These calculated values have been blurred a little, so none is exact

[approximate HSE06] corundum (Al2O3), C(Al)-V(O) (remark: C_Al–v_O can rearrange into a lower defect): binding energy of the complex for neutral pair from neutral constituents (isolated defects minus complex) = 1.84 eV
[approximate HSE06] ferroelectric orthorhombic HfO2, F(O)-V(O): binding energy of the complex for neutral pair from neutral constituents (isolated defects minus complex) = 0.64 eV
[approximate HSE06] wurtzite GaN, F(N)-Ge(Ga): binding energy of the complex for F(N)^•• + Ge(Ga)^• ⇌ (F(N)-Ge(Ga))^••• (isolated defects minus complex) = -1.64 eV
[approximate HSE06] diamond cubic Si [Fd-3m], Au on Si's site next to a vacancy of Si: binding energy of the complex for neutral pair from neutral constituents (isolated defects minus complex) = 3.03 eV